ML-DFT-r2SCAN predicts that glassy 49.3Al2O3–41.8HfO2–9SiO2 (mol%) (remark: a learned potential made the glass) has a static k value of 11.1.